Task: estimate the ML-r2SCAN result for Hf$_{2}$ZrGa$_{4}$P$_{4}$ (hafnium zirconium gallium phosphide) (space group No. 1).
Answer: predicted band gap 0.00 eV

Task: estimate the ML-r²SCAN+rVV10 with HSE06 band edges result for P2/c InNbO4(110) on C2/c Ta2O5(110).
Answer: valence offset (film less substrate) -0.52 eV